Estimates from a network trained on simulations for real and hypothetical materials (not first-principles results).

a-SiO₂ with a Mg₃V overlayer / ML-r2SCAN (remark: a learned potential made the glass) / work per unit area to separate the interface without relaxation: 1.11 J/m^2
a-ZrO₂ with a crystalline VPtC₂ overlayer, with 4.5 interfacial O atoms per nm² / ML-r2SCAN (remark: a learned potential made the glass) / work per unit area to separate the interface without relaxation: 3.21 J/m^2
a-ZrO₂ with a Zn₃Hf overlayer / ML-r2SCAN (remark: a learned potential made the glass) / work per unit area to separate the interface without relaxation: 1.81 J/m^2
a-HfO₂ with an Au₃Hf overlayer, with 2 interfacial O atoms per nm² / ML-r2SCAN (remark: a learned potential made the glass) / work per unit area to separate the interface without relaxation: 3.42 J/m^2